Estimates, from a fitted model

# ML-estimated band gap [eV]; ML-estimated Young's modulus [GPa]
In₀.₉₉Ga₀.₀₁P 1.4 90
AgGa₀.₉₇Al₀.₀₃SiS₄ 3.4 57
CrSrAsO₅ 2.5 120
Sr₃Se₃I₀.₁Cl₀.₉O₈ 4.3 62
Cs₂AgBiBr₅.₈₂I₀.₁₈ 2.2 23
GdKGeTe₄ 1.1 25
GeSi₁₅ 1.0 150
SrGa₁.₉₁In₀.₀₉Te₄ 1.1 39
K3Ta2CuSe12 1.4 24
Co₃CdO₄ 2.2 130
Cu₂K₂SeO₆ (P2₁/c) 2.2 48
K3MgCl5 7.6 27
Sr2Sm2Y2MgO9 5.3 180
TaInS₄ 1.5 57
Be₃Ti₉N₁₄ 1.4 370
Cs₂SrSe₂H₄O₂ 3.5 23
K2Cu2GeTe4 (Ibam) 1.0 29
Sc₀.₇₁In₀.₂₉N 2.1 320
LaCs₂Cl₅ 7.0 22
Dy₀.₀₁Ge₀.₉₉Se₂ 2.3 31
NaTlSe2 (P-31m) 1.5 32
CdTe₃P 1.5 35
Mn₁.₃₈Ni₀.₆₂P₂S₆ 2.1 47
Rb2HgH4Se2O2 2.3 22
InP₀.₉₄Sb₀.₀₆ 1.2 80
Cs₂SI₆ 1.6 16
Na₂.₅Cs₀.₅P 1.1 28
CsBa2Cl0.41F4.59 8.2 43
Dy₃Al₀.₅SiS₆.₉₈O₀.₀₂ 2.6 90
BaLi₂Al₀.₀₃Ge₀.₉₇S₄ 3.6 55
Sr2Ni0.07Zn0.93TeO6 4.1 140
SnCdAg₂Se₄ 1.1 36